# Estimates from a network trained on simulations for real and hypothetical materials (not simulated directly)

Calculations on amorphous As32Hf12Co16Te40 with ML-r2SCAN+rVV10 (remark: a learned potential made the glass) yield a dens. of 6.52 g/cm^3.

With ML-r2SCAN+rVV10, we obtain for Hf$_{0.75}$Mg$_{0.16}$Zr$_{0.09}$O$_{x}$ glass (remark: a learned potential made the glass) a dens. of 8.46 g/cm^3.

Calculations on amorphous Si81Al10Cu9 oxide with ML-r2SCAN+rVV10 (remark: a learned potential made the glass) yield a dens. of 2.42 g/cm^3.

Calculations on Ta$_{0.82}$Al$_{0.18}$O$_{x}$ glass with ML-r2SCAN+rVV10 (remark: a learned potential made the glass) yield a dens. of 6.92 g/cm^3.

With ML-r2SCAN+rVV10, we obtain for Al$_{0.73}$Si$_{0.19}$Mg$_{0.08}$O$_{x}$ glass (remark: a learned potential made the glass) a dens. of 2.99 g/cm^3.

Calculations on Si$_{0.54}$Al$_{0.32}$B$_{0.14}$O$_{x}$ glass with ML-r2SCAN+rVV10 (remark: a learned potential made the glass) yield a dens. of 2.33 g/cm^3.

Calculations on amorphous Al36Zn34Si26B4 oxide with ML-r2SCAN+rVV10 (remark: a learned potential made the glass) yield a dens. of 3.49 g/cm^3.

Calculations on amorphous Ti67Ga26Co7 with ML-r²SCAN (remark: a learned potential made the glass) yield a dens. of 5.44 g/cm^3.